ML-r2SCAN gives Ni2EuGe2 (space group I4/mmm, #139) (remark: without LO-TO splitting) a highest Γ-point phonon frequency of 239 cm^-1.
ML-r2SCAN predicts that Pd4Sr3Si4 (space group Immm, #71) has an elastic shear modulus of 35.7 GPa.